Machine-learning estimates, not calculations

surrogate HSE06 hybrid DFT gives S on O's site next to interstitial Co in monoclinic HfO2 (P21/c) (remark: shallow levels aren't counted) a charge-state transition level (6+/7+) referenced to the VBM of 0.73 eV.